Calculated results with some random noise added

approximate HSE06 gives C at a site normally held by N adjacent to Y occupying one Al site in w-AlN (remark: C_N–Y_Al(+4) may not be converged; C_N(+4) may not be converged) a binding energy (positive if they attract) (C_N(+4) + Y_Al(0) → C_N–Y_Al(+4)) of 1.7 eV.
approximate HSE06 predicts that fluorine on the oxygen site paired with the zirconium vacancy in Hf0.5Zr0.5O2 in hafnia's polar orthorhombic form, with Hf and Zr in alternate (001) planes (remark: the host may rearrange around F_O–v_Zr(0); F_O–v_Zr can rearrange into a lower defect; v_Zr(0) can rearrange into a lower defect; the host may rearrange around v_Zr(0); v_Zr can rearrange into a lower defect) has a binding energy of the neutral pair of 4.67 eV.